Estimates for ideal, clean interfaces

Task: estimate the ML-predicted r²SCAN+rVV10 result for hexagonal CaIn2P2(0001) on top of tetragonal SrZnF4(112).
Answer: work of separation W_sep 1 J m-2

Task: estimate the ML-predicted r²SCAN+rVV10 result for cubic RuSi(100) on top of tetragonal Ag2BaGeS4(001).
Answer: work of separation W_sep 1.3 J m-2

Task: estimate the ML-predicted r²SCAN+rVV10 result for Pm-3m YPt3(110) on P42/nmc HfO2(100) (remark: this method failed a lab check: work of separation).
Answer: work of separation W_sep 1.7 J m-2

Task: estimate the ML-predicted r²SCAN+rVV10 result for cubic Nb3Te(110) on top of rhombohedral LaAlO3(10-14) (remark: this method failed a lab check: work of separation).
Answer: work of separation W_sep 2.3 J m-2